Estimated by a model fitted to DFT

ML-estimated HSE06 gives a single Sc atom replacing Si and the N_i defect on neighbouring sites in 4H-SiC a binding energy (positive if they attract) (Fermi level at the conduction band's bottom) of 0.16 eV.
ML-predicted HSE06 gives Y occupying one Ga site and Si at a site normally held by Ga on neighbouring sites in wurtzite GaN a charge-neutral pair binding energy of 0.14 eV.
surrogate HSE06 predicts that one Fe atom in an interstitial position and Mg at a site normally held by Si side by side in beta-Si3N4 has a neutral-state association energy of 5.03 eV.
estimated HSE06 gives interstitial Ni next to interstitial vanadium (V, which isn't a vacancy) in diamond cubic Si (space group Fd-3m) an E$_{bind}$ ((Ni$_{i}$–vanadium$_{i}$)$^{2+}$ formed from Ni$_{i}^{0}$ + vanadium$_{i}^{2+}$, positive = bound) of 0.19 eV.
surrogate HSE06 predicts that a complex of arsenic replacing an oxygen atom and a V_O vacancy in polar orthorhombic HfO2 has a pair binding energy (As_O(+5) + v_O(+2) → As_O–v_O(+7)) of -0.85 eV.
ML-predicted HSE06 predicts that Sn on Al's site next to Ta on Al's site in wurtzite AlN has a neutral binding energy of 1.58 eV.
estimated HSE06 gives a Li_Al substitution next to zinc substituting for aluminum in α-Al2O3 an energy released by the reaction Li_Al(+1) + Zn_Al(0) → Li_Al–Zn_Al(+1) of 0.43 eV.
estimated HSE06 gives the Ba_Zr-N_i pair in monoclinic ZrO2 (space group P21/c) a binding energy (positive if they attract) (Ba_Zr(-2) + N_i(-1) → Ba_Zr–N_i(-3)) of 0.15 eV.
ML-estimated HSE06 gives a vacancy on the Hf sublattice and the S-on-O substitution on neighbouring sites in HfZrO4 (space group Pc) (an ordered alloy) a fixed-charge binding energy for S_O(+4) + v_Hf(0) → S_O–v_Hf(+4) of 7.34 eV.
estimated HSE06 gives a complex of Sn substituting for Si and Sc substituting for Si at nearest-neighbour separation in alpha-quartz SiO2 (space group P3221) a charge-neutral pair binding energy of 0.2 eV.
surrogate HSE06 predicts that a nearest-neighbor pair of a Cu_i interstitial and O replacing a S atom in bulk 2H-MoS2 has a binding energy (positive if they attract) (O_S(0) + Cu_i(+1) → O_S–Cu_i(+1)) of 0.2 eV.
surrogate HSE06 predicts that a complex of a Ti_Ga substitution and a gallium atom at an interstitial site in monoclinic Ga2O3 has a defect-pair binding energy for Ti_Ga(+1) + Ga_i(+3) → Ti_Ga–Ga_i(+4) of -0.92 eV.
estimated HSE06 predicts that Ga on As's site next to interstitial Cl in zinc-blende GaAs has a binding energy (positive if they attract) (Ga_As(-1) + Cl_i(+1) → Ga_As–Cl_i(0)) of 1.27 eV.